According to ML-hybrid DFT (HSE06), NaHoW2O8 (C2/c) (remark: without LO-TO splitting) has a highest zone-center phonon of 959 cm-1.
According to ML-r2SCAN+rVV10, NaAlTe2 (I4/mcm) (remark: without LO-TO splitting) has a highest zone-center phonon of 346 cm-1.